Rough figures, taken from calculations and perturbed at random

Compound, System, Functional, Remark, Result
m-HfO2, complex of a C_O substitution and a vacant O site, approximate HSE06, C_O–v_O(+6) may not be converged, transition level below conduction band (+6/+4) 3.07 eV
θ-Al2O3, Si in place of one Al atom paired with a Si atom occupying an Al site, approximate HSE06, -, binding energy (positive if they attract) (Fermi level at the valence band's top) -0.16 eV